Source of all values: a machine-learned model estimating the named method's output, not calculations or measurements. Some random noise has been added.

Question: For Cr(110) on rock salt-type TiN(110) with 5.3 atoms/nm² of Cl trapped beneath the film (remark: this method has passed no lab check, and failed one on pairs that react), what is the work of separation after relaxation in estimated r2SCAN+rVV10? Answer: about 0.8 J/m2.
The estimated r2SCAN+rVV10 value of the relaxed work of separation (impurity left on the energetically preferred surface) for the Sb(0001)/matlockite-type LaOBr(001) stack with Cl at an areal density of 4.4 nm^-2 between the layers (remark: this method failed a lab check: a work of adhesion's change between two substrates) is 0.2 J/m2.
Estimated r2SCAN | the interface between Cu(111) and MnP-type NiGe(210) containing 4.0e14 N atoms per square centimetre (remark: not checked against measurements) | work of adhesion (energy per area to part the interface into relaxed surfaces, leaving the impurity where the energy is lower) | 1.9 J/m2
Question: For an interface holding F at 4.5 atoms per nm² between Ta(110) and Sr-terminated orthorhombic perovskite-type SrHfO3(101) (remark: this method failed a lab check: a work of adhesion's change between two substrates), what is the relaxed separation energy per unit area in estimated r2SCAN+rVV10? Answer: 0.94 J/m2.
The predicted relaxed adhesion energy (work per area to split the interface, minimized over which surface keeps the impurity) for Ir(111) on HfO2(111) (baddeleyite type) with C impurities at 9.2e14 cm⁻² between them (remark: this method failed a lab check: a work of adhesion's change between two substrates), using estimated r2SCAN+rVV10, is about 1.4 J/m2.
Applied to the interface between Al3Sc(111) and rhombohedral trifluoride-type AlF3(01-12) containing 9.7 B atoms per square nanometre (remark: not checked against measurements), estimated r2SCAN gives the separation energy per unit area (after relaxation, impurity kept on the side that minimizes the energy) as 0.5 J/m2.
At the estimated r2SCAN+rVV10 level, the work of separation for a film of Nb(110) on rock salt-type HfN(110) with S impurities at 9.8e14 cm⁻² at the interface (remark: this method has passed no lab check, and failed one on pairs that react) is about 2.9 J/m2.
